# Machine-learning estimates for known or invented materials (not first-principles results)

[ML-r²SCAN] Ru3V5Cu2 (space group P4/mmm), (100) surface: E_vac − EF = 3.99 eV